Surrogate-model predictions for known or invented materials (not first-principles results).

Crystal & Space group & Method & Result \\
\hline
Li2CuCl4 & I-42m & ML-r²SCAN+rVV10 & hole effective mass 6 mₑ \\
LaAgZnF$_{6}$ & P4$_{2}$nm, No. 102 & ML-DFT-r2SCAN & hole effective mass 9 mₑ \\
C$_{4}$H$_{4}$BrN$_{3}$ & Cmce, No. 64 & ML-r²SCAN+rVV10 & hole effective mass 5 mₑ \\
LaDyIn2O6 & Pmn21 & ML-r²SCAN+rVV10 & hole effective mass 1.8 mₑ \\
RbLiCaBr$_{4}$ & Imma, No. 74 & ML-r²SCAN+rVV10 & hole effective mass 2.5 mₑ \\
La$_{8}$Cu$_{3}$O$_{16}$ & Cc, No. 9 & ML-r²SCAN+rVV10, averaged at 300 K & ⟨m$_{h}$*⟩ 5 mₑ \\
CoCr$_{2}$UO$_{8}$ & F222, No. 22 & ML-r²SCAN+U & hole effective mass 4 mₑ \\
BaCd$_{2}$ZrSe$_{4}$ & P$\bar{1}$, No. 2 & ML-r²SCAN+rVV10 & hole effective mass 0.6 mₑ \\
Na2Mn3O7 & P-1 & ML-r²SCAN+U & hole effective mass 10 mₑ \\
FrRb2TaTe4 & I-42m & ML-r²SCAN+rVV10 & hole effective mass 1.1 mₑ \\
Ca$_{3}$LaGaSb$_{4}$ & P$\bar{1}$, No. 2 & ML-HSE06 with spin-orbit coupling where it matters, averaged at 300 K, over all directions & direction-averaged hole mass from HSE06 0.32 mₑ \\
C$_{9}$H$_{7}$SbO$_{4}$ & P$\bar{1}$, No. 2 & ML-r²SCAN+rVV10 & hole effective mass 5 mₑ \\